Within ML-DFT-r2SCAN, the (110) surface of Ti5CuSb2 (space group I4/mcm) is found to have a surface energy per unit area of 1.43 J/m².